Rough figures, taken from calculations and perturbed at random

3C-GaP, Mg on the Ga sublattice paired with the O-on-P substitution at nearest-neighbour distance by approximate HSE06 -> binding energy at E_F = the conduction band's bottom 0.46 eV
rutile SnO2 (P42/mnm), complex of Zn at a site normally held by Sn and In occupying one Sn site at nearest-neighbour separation by approximate HSE06 (remark: the host may rearrange around In_Sn–Zn_Sn(-1)) -> binding energy (attraction positive) for In_Sn(-1) + Zn_Sn(0) → In_Sn–Zn_Sn(-1) 0.77 eV
4H-SiC (P63mc), one F atom in place of a host C atom next to one B atom in place of a host C atom by approximate HSE06 -> binding energy for B_C(-1) + F_C(+3) → B_C–F_C(+2) 1.47 eV
β-Ga2O3, complex of a sulfur atom occupying an oxygen site and substitutional titanium on the gallium sublattice by approximate HSE06 -> binding energy (positive if they attract) (S_O(0) + Ti_Ga(+1) → S_O–Ti_Ga(+1)) -0.4 eV
2H-MoS2 (P63/mmc), first-neighbour pair formed by substitutional P on the S site and Nb at a site normally held by Mo by approximate HSE06 -> fixed-charge binding energy (q = -2) -0.6 eV
monoclinic HfO2, F_O-Mg_Hf complex by approximate HSE06 -> reaction energy gain for F_O(+1) + Mg_Hf(-2) → F_O–Mg_Hf(-1) 0.43 eV
diamond-cubic Ge (Fd-3m), nitrogen substituting for germanium next to nitrogen in place of one germanium atom by approximate HSE06 -> binding energy for all-neutral constituents 2.3 eV
bixbyite In2O3, one Si atom in place of a host In atom and substitutional N on the O site on neighbouring sites by approximate HSE06 -> fixed-charge binding energy (q = +3) 0.81 eV
monoclinic ZrO2 (P21/c), complex of hafnium substituting for zirconium and a H_i interstitial by approximate HSE06 -> binding energy (positive if they attract) (Fermi level at mid-gap) 0.02 eV
α-Al2O3, substitutional C on the O sublattice paired with Ge in place of one Al atom by approximate HSE06 (remark: C_O–Ge_Al(-3) has rearranged away from the named sites) -> fixed-charge binding energy (q = -3) 0.43 eV
α-quartz SiO2, complex of a vacant O site and a H_i interstitial by approximate HSE06 -> binding energy (positive if they attract) (v_O(0) + H_i(+1) → v_O–H_i(+1)) 0.9 eV
wurtzite GaN, F on N's site next to O on N's site by approximate HSE06 -> fixed-charge binding energy for F_N(+2) + O_N(+1) → F_N–O_N(+3) -0.58 eV
zinc-blende GaSb, Te occupying one Sb site adjacent to the H interstitial by approximate HSE06 (remark: the host may rearrange around Te_Sb–H_i(0); the host may rearrange around H_i(-1)) -> energy released by the reaction Te_Sb(+1) + H_i(-1) → Te_Sb–H_i(0) 0.75 eV
HfZrO4 (Pc), nearest-neighbor pair of an O vacancy and substitutional La on the Hf sublattice, an ordered alloy by approximate HSE06 -> binding energy (positive if they attract) (La_Hf(-1) + v_O(+1) → La_Hf–v_O(0)) 0.74 eV
hafnon (HfSiO4), Si_Hf-Si_Hf pair by approximate HSE06 (remark: the host may rearrange around Si_Hf(+2)) -> binding energy (positive if they attract) (Si_Hf(+1) + Si_Hf(+2) → Si_Hf–Si_Hf(+3)) 1.88 eV
diamond (C), P occupying one C site with N occupying one C site as its nearest neighbour by approximate HSE06 -> equilibrium binding energy at mid-gap -0.38 eV